Estimated by a model fitted to DFT

With surrogate r2SCAN+rVV10, we obtain for the Cu3VS4(110)/cubic ZnS(110) interface a work of separation of 0.86 J/m².

Calculations on the YB6(111)/Li(110) interface with surrogate r2SCAN+rVV10 (remark: this method has passed no lab check, and failed one on pairs that react) yield a work of separation of 1.45 J/m².

Calculations on the Zr3Al3C5(0001)/FeRh(111) interface with surrogate r2SCAN+rVV10 yield a work of separation of 3.29 J/m².

Calculations on Pm-3m KTaO3(100) on R-3m NaN3(11-20) with surrogate r2SCAN+rVV10 yield a work of separation of 0.29 J/m².